Ti3NbIn2 (space group P-3m1)
functional: ML-r²SCAN
lowest bare plasma energy over all polarisations: 2.3 eV

Zn₅AgPt₄ (space group Cm)
functional: ML-r²SCAN
lowest bare plasma energy over all polarisations: 5.6 eV

Ti₅P₄O (space group Immm)
functional: ML-r²SCAN
lowest bare plasma energy over all polarisations: 2.6 eV

HfSe (space group Pnma)
functional: ML-r²SCAN
lowest bare plasma energy over all polarisations: 1.9 eV

Ca₄AsPPt₁₆ (space group P2/m)
functional: ML-r²SCAN
lowest bare plasma energy over all polarisations: 2.6 eV

Ir₃TiLa₂Ge₄ (space group P-4m2)
functional: ML-r²SCAN
lowest bare plasma energy over all polarisations: 2.1 eV

Sr₂CaAgP₄Ru₄ (space group P-3m1)
functional: ML-r²SCAN
lowest bare plasma energy over all polarisations: 1.1 eV

BaMgIn3 (space group I-4m2)
functional: ML-r²SCAN
lowest bare plasma energy over all polarisations: 3.1 eV

Cu₃ZnLa₂CaGe₄ (space group Immm)
functional: ML-r²SCAN
lowest bare plasma energy over all polarisations: 2.0 eV

V2Nb6Hf (space group C2/m)
functional: ML-r²SCAN
lowest bare plasma energy over all polarisations: 3.7 eV

Pt₄Ag₁₈Cr₆Al₃Mn₆ (space group P4/nmm)
functional: ML-r²SCAN
lowest bare plasma energy over all polarisations: 2.8 eV

Mg3Ga4Ge2 (space group P-62m)
functional: ML-r²SCAN
lowest bare plasma energy over all polarisations: 5.5 eV

Ni₈Pd₄Ca (space group I4/mmm)
functional: ML-r²SCAN
lowest bare plasma energy over all polarisations: 4.0 eV

Au₅Ag₂₉Zn₁₃Ba₆ (space group P-3m1)
functional: ML-r²SCAN
lowest bare plasma energy over all polarisations: 3.2 eV

Ru₃Ta₂Mg (space group P4/mmm)
functional: ML-r²SCAN
lowest bare plasma energy over all polarisations: 1.5 eV

Sn₄Pt₄Sc₃ (space group Immm)
functional: ML-r²SCAN
lowest bare plasma energy over all polarisations: 2.0 eV